Surrogate-model predictions

| crystal | space group | system | functional | result |
|---|---|---|---|---|
| ZrO2 | P42/nmc | Sr on Zr moving with a neighbouring V_Zr carrying total charge -6, tetragonal | estimated r2SCAN | migration energy 3.12 eV |
| GeO2 | P3121 | 0 state of C_int, α-quartz | ML-estimated HSE06 | activation energy for migration 2.34 eV |